# Approximate values from a learned model for real and hypothetical materials (not first-principles results)

InZr2SiN5 (Pbcn) was studied in ML-DFT-r2SCAN, where its static dielectric constant equals 30.6.
Sr₂₂Nb₁₀O₄₇ (#1) was studied in ML-DFT-r2SCAN, where its static dielectric constant equals 19.5.
Within ML-r²SCANh, GaBAs₂ (#115) is found to have a static dielectric constant of 11.5.
Sr₂AlZnCoHgF₁₂ (#1) was studied in ML-r²SCAN+U and HSE06, where its static dielectric constant equals 9.1.
Within ML-r²SCAN and r²SCAN+rVV10, Rb₂TeI₆ (rubidium hexaiodotellurate(IV)) (#14) is found to have a static dielectric constant of 8.9.
GeSiBi₂Ir₄Se₁₃ (#4) was studied in ML-DFT-HSE06, where its static dielectric constant equals 17.0.
Ra2SiO4 (Pnma) was studied in ML-r²SCAN0, where its static dielectric constant equals 15.4.
CaTeO₃ (calcium tellurite) (#4) was studied in ML-DFT-r2SCAN, where its static dielectric constant equals 9.0.
Within ML-r²SCAN+U and PBEsol+U, Cu₂AgF₉ (#5) is found to have a static dielectric constant of 11.4.
CrSeBr (chromium selenide bromide) (#59) was studied in ML-r²SCAN+rVV10 and HSE06, where its static dielectric constant equals 10.0.
Ba₂CaMgAl₂F₁₄ (#15) was studied in ML-DFT-r2SCAN, where its static dielectric constant equals 8.4.
Within ML-r²SCAN+U and HSE06, Ba2Fe2O5 (Ima2) is found to have a static dielectric constant of 19.6.
NaCdAuTe₂ (#49) was studied in ML-DFT-r2SCAN, where its static dielectric constant equals 12.7.
NaAl5Si2O12 (P63/m) was studied in ML-r²SCANh, where its static dielectric constant equals 8.7.
Within ML-r²SCAN and r²SCAN+rVV10, ZrSn₃Ge₄Te₁₂ (#43) is found to have a static dielectric constant of 47.4.
KSbW₂O₈ (#15) was studied in ML-DFT-HSE06, where its static dielectric constant equals 17.0.